Surrogate-model predictions

[estimated r2SCAN+rVV10] Cmcm FeAl6(100) grown on Pnma NiGe(001): W_sep = 2.64 J m⁻²
[estimated r2SCAN+rVV10] Cmcm YSi(001) on P63/m Si3N4(10-10) (remark: this method failed a lab check: work of separation): W_sep = 2.42 J m⁻²
[estimated r2SCAN+rVV10] P21/c Bi2O3(10-1) on Pnma Sr2Si(001): W_sep = 1.47 J m⁻²
[estimated r2SCAN+rVV10] I-43d Y2C3(110) grown on P6_3/mmc Tc(10-10): W_sep = 3.08 J m⁻²
[estimated r2SCAN+rVV10] Pm-3m MgPd(111) grown on Pm-3m Ti3AlC(111): W_sep = 3.31 J m⁻²
[estimated r2SCAN+rVV10] Pm-3n Cr3Si(110) grown on P2_13 CoSi(110): W_sep = 5.64 J m⁻²
[estimated r2SCAN+rVV10] C2/m CuAl(001) grown on R-3m TlSbTe2(01-12) (remark: this method failed a lab check: work of separation): W_sep = 1.27 J m⁻²
[estimated r2SCAN+rVV10] Rh(111) on Nb-ended Nb2AlC(0001) (211 MAX structure) (remark: this method has passed no lab check, and failed one on pairs that react): W_sep = 6.07 J m⁻²
[estimated r2SCAN+rVV10] Pm-3m YbHg(100) grown on R-3m B6O(10-11) (remark: this method failed a lab check: work of separation): W_sep = 3.22 J m⁻²
[estimated r2SCAN+rVV10] F-43m ZnTe(110) on R-3m RbSmSe2(10-14): W_sep = 0.36 J m⁻²
[estimated r2SCAN+rVV10] Pm-3m Pd3Sn(100) grown on P6_3/mmc WS2(0001) (remark: this method failed a lab check: work of separation): W_sep = 1.37 J m⁻²
[estimated r2SCAN+rVV10] P-3m1 Sc2C(01-11) grown on C2 Ni5Ge3(100): W_sep = 3.37 J m⁻²
[estimated r2SCAN+rVV10] P4/nmm Bi2OS2(001) grown on Pa-3 RuS2(100): W_sep = 1.25 J m⁻²
[estimated r2SCAN+rVV10] P63mc AlN(10-10) on Fddd Ag2SeO4(001): W_sep = 1.92 J m⁻²
[estimated r2SCAN+rVV10] Immm Ti3B4(001) grown on R-3m BaSiF6(11-20) (remark: this method failed a lab check: work of separation): W_sep = 0.62 J m⁻²
[estimated r2SCAN+rVV10] Pnma Nb2C(100) grown on Pm-3n V3Ge(100): W_sep = 4.98 J m⁻²
[estimated r2SCAN+rVV10] I41/amd HfSiO4(101) on Pnma BaCO3(100): W_sep = 0.88 J m⁻²
[estimated r2SCAN+rVV10] Fm-3m HoS(100) grown on Pm-3n Mo3Si(100): W_sep = 2.09 J m⁻²
[estimated r2SCAN+rVV10] I4_1/amd LuVO4(100) grown on I4_1/a HfGeO4(112): W_sep = 1.74 J m⁻²
[estimated r2SCAN+rVV10] film of Ca(001) on Ti-terminated Ti3AlC2(0001) (remark: this method has passed no lab check, and failed one on pairs that react): W_sep = 1.98 J m⁻²
[estimated r2SCAN+rVV10] Fm-3m HfN(100) grown on Fm-3m NbN(100): W_sep = 3.74 J m⁻²
[estimated r2SCAN+rVV10] Na(110) on CaSnO3(001) (orthorhombic perovskite structure) (remark: this method failed a lab check: a work of adhesion's change between two substrates): W_sep = 1.33 J m⁻²
[estimated r2SCAN+rVV10] film of Ta(110) on MoO2(−101) (remark: this method has passed no lab check, and failed one on pairs that react): W_sep = 3.95 J m⁻²
[estimated r2SCAN+rVV10] P63/mmc Os(0001) on P42/mnm TiO2(101) (remark: this method failed a lab check: work of separation): W_sep = 1.96 J m⁻²
[estimated r2SCAN+rVV10] Fm-3m SnF3(100) grown on F-43m CdSe(100): W_sep = 0.48 J m⁻²
[estimated r2SCAN+rVV10] Au(111) on Nb-ended Nb2AlC(0001) (211 MAX structure) (remark: this method has passed no lab check, and failed one on pairs that react): W_sep = 4.16 J m⁻²
[estimated r2SCAN+rVV10] P6_3/mmc ScTe(10-10) grown on P6_3/mmc Re(10-10): W_sep = 1.76 J m⁻²
[estimated r2SCAN+rVV10] Pmmn Cu3Al(001) grown on Pm-3m VTc(111): W_sep = 3.93 J m⁻²
[estimated r2SCAN+rVV10] I4/m Nb5Se4(110) grown on P4_2/mnm TaO2(100): W_sep = 0.69 J m⁻²
[estimated r2SCAN+rVV10] R-3m PtCoO2(0001) grown on P4/nmm CuMnAs(100): W_sep = 4.82 J m⁻²
[estimated r2SCAN+rVV10] I4_1/a BaMoO4(001) grown on Immm K2PtS2(001): W_sep = 0.29 J m⁻²
[estimated r2SCAN+rVV10] I4/mcm Hf2Si(211) on C2/m TaSb2(20-1): W_sep = 2.32 J m⁻²